A fitted model's guesses for materials that may not exist (not simulated directly).

At the ML model of the study of a defect (r2SCAN, against HSE06's band edges) level, an interstitial H atom in strontium titanium oxide SrTiO3 [Pm-3m] (remark: further charges may be stable) shows an energy of formation of the defect with the Fermi energy at the gap centre, in the growth limit that favours it of 0.45 eV. At the ML model of the study of a defect (r2SCAN, against HSE06's band edges) level, an interstitial H atom in Mg3BN3 [P63/mmc] (remark: further charges may be stable) shows an energy of formation of the defect with the Fermi energy at the gap centre, in the growth limit that favours it of 0.33 eV. According to ML-r2SCAN with HSE06 band edges, a Cl substitutional on S in Sr2P2S6 [P21/c] (at the chemical potential limit most favorable to the defect) (remark: further charges may be stable) has a ΔH_f (E_F = E_VBM + E_g/2) of 1.45 eV. According to an ML model of the study of a defect (r2SCAN, against HSE06's band edges, with one trapped carrier's self-interaction removed), a Li substitutional on H in C11H9ClN2O2 [P-1] (remark: further charges may be stable) has an energy of formation of the defect with the Fermi energy at the gap centre, in the growth limit that favours it of 0.96 eV.